Neural-network predictions for real and hypothetical materials (not simulated directly)

- Ti2Ga/Si(001) metal-semiconductor junction: ML-r²SCAN with HSE06 band edges (remark: this method failed a lab check) Φ_Bn 0.30 eV
- Hf/F-terminated diamond(001) metal-semiconductor junction: ML-r²SCAN with HSE06 band edges (remark: this method failed a lab check) Φ_Bn 0.68 eV
- MnAs/diamond(111) metal-semiconductor junction: ML-r²SCAN with HSE06 band edges (remark: this method failed a lab check) Φ_Bn 4.03 eV
- Hf5Ge3 on diamond(001): ML-r²SCAN with HSE06 band edges (remark: this method failed a lab check) Φ_Bn 3.96 eV
- ErSb/β-Ga2O3(001) metal-semiconductor junction: ML-r²SCAN with HSE06 band edges (remark: this method failed a lab check; 4f levels left out) Φ_Bn -0.01 eV
- Ti5Te4/β-Ga2O3(100) metal-semiconductor junction: ML-r²SCAN with HSE06 band edges (remark: this method failed a lab check) Φ_Bn 0.08 eV
- Y2Au/4H-SiC(0001) metal-semiconductor junction: ML-r²SCAN with HSE06 band edges (remark: this method failed a lab check) Φ_Bn 1.21 eV
- NiB/InGaP2(110) metal-semiconductor junction: ML-r²SCAN with HSE06 band edges (remark: this method failed a lab check) Φ_Bn 0.80 eV
- W5Si3 on Si(001), with segregated Ga: ML-r²SCAN with HSE06 band edges (remark: this method failed a lab check) Φ_Bn 0.61 eV
- Nb4N5/ZnO(10-10) metal-semiconductor junction: ML-r²SCAN with HSE06 band edges (remark: this method failed a lab check) Φ_Bn -0.07 eV
- Ti2Cu3/ZnSe(001) metal-semiconductor junction: ML-r²SCAN with HSE06 band edges (remark: this method failed a lab check) Φ_Bn 0.93 eV
- WB2/ZnO(10-10) metal-semiconductor junction: ML-r²SCAN with HSE06 band edges (remark: this method failed a lab check) Φ_Bn -0.19 eV